Approximate values: calculated results with some random noise added.

According to approximate r2SCAN, the minimum segregation energy for the Co host with Pb solute at T = 500 K equals about -1.41 eV.
Going by approximate r2SCAN, the minimum segregation energy for the Pt host with Mg solute at T = 500 K should be about -0.04 eV.
Density functional theory with approximate r2SCAN puts the minimum segregation energy for O in Cu at 600 K at -1.1 eV.
The approximate r2SCAN result for the minimum segregation energy of the Pd host with Te solute at T = 700 K is -0.78 eV.
